Estimates, from a fitted model

Columns: ML-estimated modulus of elasticity [GPa]; ML-estimated volume per atom V₀ [Å^3]
SrHf, 38.2 35.1
Cr₂Pd₀.₂Al₀.₈, 223 13.06
Zr₀.₉₇H₀.₀₃Ca₀.₁₄N₀.₇₇, 278 14.04
Y2Si1.4Ti0.6O7, 205 12.10
Fe0.98Ni0.02 (Im-3m), 201 11.83
SrGd2Fe2O7, 186 12.50
Os₄RhPB₂, 292 11.71
Ta₀.₉₃V₀.₀₇C, 513 10.94